Machine-learning estimates, not calculations

Formula, Method, Remark, Work of separation W_sep [J/m2]
P-3m1 BaMg2Bi2(0001) on P-3m1 CaMg2Sb2(0001), ML-r2SCAN+rVV10, -, 1.35
I4/mcm CoSn2 (100)/P6_3mc CdS (10-10) junction, ML-r2SCAN+rVV10, this method failed a lab check: work of separation, 0.67
Pm-3m SmRh (110)/Pm-3m CoGa (111) junction, ML-r2SCAN+rVV10, -, 3.51
P6/mmm ThNi2 (0001)/P6_3/mmc Ru (10-10) junction, ML-r2SCAN+rVV10, -, 4.8
Pt3Sn(111) on SiC(10−10) (4H structure), ML-r2SCAN+rVV10, this method failed its lab check, 3.42
C2/m NbTe2 (10-1)/Fd-3m La2Sn2O7 (100) junction, ML-r2SCAN+rVV10, this method failed a lab check: work of separation, 0.69
P6/mmm YGa2 (0001)/P6_3/mmc ScTe (10-13) junction, ML-r2SCAN+rVV10, -, 1.92
P6_3/mmc Ta2AlC (0001)/P6_3/mmc MnTe (0001) junction, ML-r2SCAN+rVV10, this method failed a lab check: work of separation, 2.21